Machine-learning estimates, not calculations

ML-estimated r²SCAN gives vacancy-assisted diffusion of substitutional Lu on Si sites in 3C-SiC (+3 charge state) a migration barrier of 5.73 eV.